Calculated results with some random noise added

monoclinic HfO2 (P21/c), Ti on Hf's site next to interstitial H by approximate HSE => complex binding energy for Ti_Hf¹⁻ + H_i¹⁻ -> (Ti_Hf-H_i)²⁻ (positive = bound) 0.37 eV
hexagonal GaN (P63mc), diffusion of gallium-site hafnium via gallium vacancies, wurtzite, q = -2 by approximate r²SCAN => barrier to migration along the (0 0 1) plane 2.8 eV
4H-SiC (P63mc), complex formed by fluorine in an interstitial position and the silicon vacancy by approximate HSE (remark: v_Si–F_i can rearrange into a lower defect; v_Si can rearrange into a lower defect) => complex binding energy for V_Si¹⁻ + F_i¹⁻ -> (V_Si-F_i)²⁻ (positive = bound) 1.81 eV